Rough figures, taken from calculations and perturbed at random.

We consider crystalline Mo3TaN4 on top of amorphous Al2O3, with 4.5 O/nm² at the interface (remark: a learned potential made the glass), for which the approximate DFT (r2SCAN) unrelaxed Wad is about 3.20 J/m^2.
With the approximate r2SCAN+rVV10 with HSE06 band edges functional, the Schottky barrier Φn for P4_2/mnm MoO2 (101) on top of R3m GeTe (11-20) (remark: this method failed a lab check: a barrier's change between two metals on one substrate) works out to 1.1 eV.
Our approximate hybrid DFT (HSE06) estimate of the pairing energy (energy released on pairing) for neutral pair from neutral constituents for the O(i)-Bi(Ge) associate in diamond-cubic Ge is about -0.39 eV.
Note that the approximate DFT (r2SCAN) (2+/0) CTL above the VBM for the P(Si)-F(O) associate in HfSiO4 (I4_1/amd, no. 141) is 2.8 eV.
Estimated maximum saddle-point energy of jumps in which the solute moves for Ga migration by the vacancy mechanism in La2O3 (P-3m1, hexagonal, on La's site, paired with a vacancy of La, charge -3) (approximate DFT (r2SCAN)): about 1.03 eV.
Checked the approximate hybrid DFT (HSE06) (0/−) CTL above the VBM for the Li(Ga)-Ge(Ga) associate in hexagonal GaN and got about 1.3 eV.
The approximate r2SCAN+rVV10 with HSE06 band edges data give the Ec(ZrSSe) - Ec(WSSe) for 1L-ZrSSe/1L-WSSe as about -1.84 eV.
The approximate r2SCAN+rVV10 with HSE06 band edges functional places the Schottky barrier Φp for Fm-3m YSe (100) on top of Fm-3m AgBr (100) (remark: this method failed a lab check: a barrier's change between two metals on one substrate) at about 2.26 eV.
If you need the interface segregation energy with respect to a bulk-like site in GaN for interfacial N-site O in the In0.25Ga0.75N/GaN(0001) heterostructure (0.95×10¹⁴ per cm²), approximate DFT (r2SCAN) gives about -0.5 eV.
The activation energy of the diffusion coefficient for migration of the Zn(Pt)–V(Pt) pair in fcc Pt, according to approximate DFT (r2SCAN), is about 1.9 eV.
Going by approximate r2SCAN (VASP, unrelaxed, k points: 4), the segregation energy relative to the bulk for P substituting for Si in atomic plane 3 of the interface between amorphous Ti0.33(Si,Ge)0.67 and Si0.5Ge0.5 (site 1, coordinated by 1 Ge and 3 Si, sample 3) should be about -0.46 eV.
Method: approximate DFT (r2SCAN); property: ΔE relative to the closest pair (lowest found, q = 0, d = 4.34 Å); structure: the F(O)-Al(Hf) associate in ferroelectric orthorhombic HfO2; value: about 0.48 eV.
As for a film of W (110) on ZrN (110), the interfacial work of separation with approximate r2SCAN+rVV10 comes out at about 4.18 J/m^2.
The table lists the approximate DFT (r2SCAN) migration barrier Em in the [0 0 1] direction for B migration by the interstitial mechanism in GeO2 (P3121, α-quartz, charge +3) (remark: r2SCAN's barrier changed by +0.32 eV from the smaller supercell to the larger, so it may not be converged in the cell's size) as about 1.14 eV.
Approximate r2SCAN (VASP, relaxed) puts the segregation energy relative to the bulk for Al for Si in plane 1 (site 2, with 2 Ti and 2 Si as neighbours) at a contact of amorphous Ti0.50Si0.50 on Si, sample 10 at about -1.2 eV.
Approximate DFT (r2SCAN) puts the interface segregation energy with respect to a bulk-like site in GaP for the GaP/Si(001) heterojunction with F incorporated interstitially at the interface (1.69×10¹⁴ per cm²) at about -0.52 eV.
